1. ZrFeCoSi2 (space group I-4m2, #119): ML-DFT (r2SCAN) energy of formation -0.64 eV per atom
2. Cd(AlH4)2 (space group P42nm, #102): ML-hybrid DFT (HSE06) electronic permittivity 3.89
3. a-Te23.1La6.5Si4.8O65.6: ML-r²SCAN with HSE06's shift (remark: a learned potential made the glass; this method failed a lab check) predicted Tauc gap 3.78 eV
4. SiZn2Ga (space group P4/mmm, #123), (102) slab: ML-DFT (r2SCAN) work function 4.32 eV
5. La3LuSnSe7 (space group P63, #173), antisite tin on the lanthanum sublattice (Sn_La), in the growth that favours it most: ML-r²SCAN+rVV10 with HSE06 band edges (remark: further charges may be stable) formation energy with Fermi level in mid gap 0.16 eV
6. HfV3Mn8 (space group P3m1, #156): ML-DFT (r2SCAN) bulk modulus 82 GPa
7. cubic TbHg(110)/TiO2(100) [P42/mnm] stack: ML-r²SCAN+rVV10 with HSE06 band edges (remark: this method failed a lab check; 4f levels left out) electron barrier 0.45 eV
8. Ta (space group Im-3m), dilute Si solute: ML-DFT (r2SCAN) heat of solution from its element -0.68 eV
9. Sc5Pd4Ge6 (space group Immm, #71): ML-DFT (r2SCAN) mean linear thermal expansion at 300 K 11.8 ppm/K
10. Cl5As8 (space group C2/m, #12): ML-DFT (r2SCAN) static permittivity 7.9
11. Ge5Ag4Zn (space group P4/mmm, #123): ML-DFT (r2SCAN) shear modulus 15.6 GPa
12. Sr4RhTaO8 (space group Cmmm), N on O's site: ML-hybrid DFT (HSE06) (remark: further charges may be stable) transition level above valence band (0/-1) 0.95 eV